Calculated results with some random noise added

Compound	Symmetry	Case	Method	Remark	Result
Si2N2O	Cmc21	interstitially diffusing B in the -1 charge state, orthorhombic	approximate r2SCAN	-	energy barrier for diffusion (excluding formation) (within the (0 0 1) plane) 3.34 eV
germanium	-	S replacing a Ge atom beside substitutional S on the Ge sublattice	approximate HSE06	-	energy gain upon S_Ge(+1) + S_Ge(+1) → S_Ge–S_Ge(+2) 2.12 eV
cubic Y2O3	Ia-3	F substituting for O adjacent to Zr on the Y sublattice	approximate HSE06	-	energy lowering upon pairing, F_O(-1) + Zr_Y(0) → F_O–Zr_Y(-1) 0.26 eV
zinc-blende GaAs	-	S-on-As substitution directly beside Be at a site normally held by Ga	approximate HSE06	-	binding energy for Be_Ga(-1) + S_As(+1) → Be_Ga–S_As(0) 0.38 eV
zinc-blende GaP	F-43m	N-on-P substitution next to a vacant Ga site	approximate HSE06	N_P–v_Ga(+1) can rearrange into a lower defect; the host may rearrange around N_P–v_Ga(+1); N_P–v_Ga can rearrange into a lower defect; at or just beyond a band edge in HSE06	transition level for +1/0 relative to the VBM -0.05 eV
InGaZnO4	P2/m	Ga vacancy next to interstitial H, an ordered alloy	approximate HSE06	the host may rearrange around v_Ga–H_i(+1)	+1/-2 thermodynamic level below the CBM 2.18 eV
4H-SiC	-	phosphorus atom occupying a silicon site paired with an extra, interstitial carbon atom	approximate HSE06	-	neutral binding energy 2.03 eV
monoclinic HfO2	-	O atom at an interstitial site beside Zr substituting for Hf	approximate HSE06	-	binding energy (Fermi level at mid-gap) 0.01 eV
anatase TiO2	-	substitutional magnesium on the titanium sublattice beside substitutional fluorine on the oxygen sublattice	approximate HSE06	the host may rearrange around F_O–Mg_Ti(+1); the host may rearrange around Mg_Ti(+2)	binding energy evaluated at the host's own trapped hole's level 0.23 eV
monoclinic ZrO2	P21/c	complex of Hf substituting for Zr and N on the O site	approximate HSE06	Hf_Zr–N_O(+5) may not be converged	ε(+5/+4) referenced to the valence band edge 0.99 eV
β-Si3N4	-	N monovacancy with O at a site normally held by N as its nearest neighbour	approximate HSE06	O_N–v_N(-2) has rearranged away from the named sites	transition level above valence band (-1/-2) 4.06 eV
MgO	Fm-3m	F on O's site next to Ti on Mg's site	approximate HSE06	-	binding energy of the neutral pair -0.18 eV
GaN	P63mc	titanium migration by the vacancy mechanism, wurtzite, on Ga's site, paired with a vacancy of Ga, charge -2	approximate r2SCAN	-	hopping barrier for long-range diffusion (within the (0 0 1) plane) 1.94 eV
bixbyite In2O3	Ia-3	complex of a Ge_In substitution and substitutional N on the O sublattice	approximate HSE06	-	E_B (neutral) 1.7 eV
hafnon (HfSiO4)	-	complex of F substituting for O and a missing O atom	approximate HSE06	-	position of the +1/-1 level above the VBM 5.21 eV
tungstenite (WS2)	P63/mmc	C_S-N_S complex	approximate HSE06	C_S–N_S(-2) has its parts in two layers	-1/-2 charge-state transition energy above the VBM 0.77 eV
β-Ga2O3	-	N-on-O substitution immediately neighbouring Ca on the Ga sublattice	approximate HSE06	Ca_Ga–N_O(+1) has rearranged away from the named sites; the host may rearrange around Ca_Ga–N_O(+1)	charge transition level (+1/-1) below the conduction band minimum 1.38 eV
HfZrO4	Pc	nearest-neighbor pair of Al on the Hf site and Al at a Hf site, an ordered alloy	approximate HSE06	-	binding energy of the pair in charge state -2 0.13 eV
rutile SnO2	P42/mnm	N on the O sublattice paired with substitutional F on the O site at nearest-neighbour distance	approximate HSE06	-	transition level above valence band (+1/0) 2 eV
corundum (Al2O3)	-	nearest-neighbor pair of Ti in place of one Al atom and F in place of one O atom	approximate HSE06	-	binding energy at E_F = the valence band's top -0.5 eV
Y3Al5O12	Ia-3d	Cr migration by the interstitial mechanism, garnet, charge +3, unpaired electrons: 3	approximate r2SCAN	-	long-range migration barrier (in all three dimensions) 1.17 eV
ZnSe	F-43m	Cu_Zn–V_Zn pair [-2], zinc-blende, unpaired electrons: 1	approximate r2SCAN	-	activation energy for migration (in all three dimensions) 1.45 eV
wurtzite ZnO	-	Ag at a site normally held by Zn directly beside one Li atom in place of a host Zn atom	approximate HSE06	a level of Li_Zn(0) may be missing; Li_Zn probably holds its hole too weakly here	binding energy at E_F = the valence band's top 0.46 eV
wurtzite AlN	P63mc	complex of Be at an Al site and Li replacing an Al atom	approximate HSE06	-	binding energy (positive if they attract) (Be_Al(0) + Li_Al(0) → Be_Al–Li_Al(0)) 0.24 eV
Cu2O	Pn-3m	Zn_Cu-V_Cu pair	approximate HSE06	-	binding energy at E_F = mid-gap 1.65 eV
Pt	Fm-3m	vacancy-mediated Ag_Pt (V_Pt partner), fcc	approximate r2SCAN	-	diffusion barrier (in all three dimensions) 1.12 eV
NiSi	Pnma	vanadium migration by the vacancy mechanism, orthorhombic, on Ni's site, paired with a vacancy of Ni	approximate r2SCAN	The search reached its limit of time before it had tried every likely hop, so a lower path is likelier than usual	migration barrier E_m in the [0 1 0] direction 2.21 eV
YF3	Pnma	Mo migration by the interstitial mechanism, orthorhombic, charge +2, unpaired electrons: 2	approximate HSE06	-	migration energy (along [0 1 0]) 1.93 eV
SiGe, ordered as zinc blende (the real alloy is random)	-	oxygen atom at an interstitial site beside interstitial hydrogen	approximate HSE06	-	charge-conserving binding energy for H_i(+1) + O_i(0) → H_i–O_i(+1) 0.2 eV
rhombohedral LaAlO3	-	N_O-V_O complex	approximate HSE06	-	E(+3/+2) − E_VBM 1.01 eV
cubic BN	-	Mg on B's site next to interstitial H	approximate HSE06	-	transition level below conduction band (0/-2) 0.72 eV
tetragonal GeO2	-	1NN complex of the O monovacancy with N occupying one O site	approximate HSE06	N_O–v_O(+4) may not be converged	binding energy of the pair in charge state +4 0.22 eV